Estimates for ideal, clean interfaces

ML-estimated r2SCAN+rVV10 predicts that a Cu₂O (111) [Pn3̄m]/Cs₂GeF₆ (111) [Fm3̄m] stack has a work of separation of 0.33 J/m².

ML-estimated r2SCAN+rVV10 predicts that a ScS (100) [Fm3̄m]/KDyS₂ (101̄4) [R3̄m] stack (remark: this method failed a lab check: work of separation) has a work of separation of 0.62 J/m².

ML-estimated r2SCAN+rVV10 gives I41/amd ScPO4(110) on Pnma YScO3(110) a work of separation of 1.26 J/m².

ML-estimated r2SCAN+rVV10 predicts that I4/mcm W2B(101) on P42/mnm TaO2(110) has a work of separation of 2.55 J/m².

ML-estimated r2SCAN+rVV10 predicts that P63/mmc InGaO3(10-12) on P3121 BiPO4(10-10) has a work of separation of 1.1 J/m².

ML-estimated r2SCAN+rVV10 predicts that an Al (100) [Fm3̄m]/ZnS (100) [F4̄3m] stack (remark: this method failed a lab check: work of separation) has a work of separation of 0.92 J/m².

ML-estimated r2SCAN+rVV10 predicts that the Cd (0001)/TiAl-ended Ti₃AlC (001) interface (remark: this method has passed no lab check, and failed one on pairs that react) has a work of separation of 1.76 J/m².

ML-estimated r2SCAN+rVV10 predicts that Pbam Ru5Si3(010) on Fm-3m Na2S(111) (remark: this method failed a lab check: work of separation) has a work of separation of 1.03 J/m².

ML-estimated r2SCAN+rVV10 predicts that Fm-3m HgPo(100) on Im-3m V(100) has a work of separation of 2.79 J/m².

ML-estimated r2SCAN+rVV10 predicts that the Mo (110)/ScN (001) interface (remark: this method failed its lab check) has a work of separation of 2.19 J/m².

ML-estimated r2SCAN+rVV10 predicts that a TaNi₂ (110) [I4/mmm]/VRh₃ (100) [Pm3̄m] stack has a work of separation of 5.15 J/m².

ML-estimated r2SCAN+rVV10 gives a NbO (100) [Pm3̄m]/MgAl₂O₄ (100) [Fd3̄m] stack (remark: this method failed a lab check: work of separation) a work of separation of 2.35 J/m².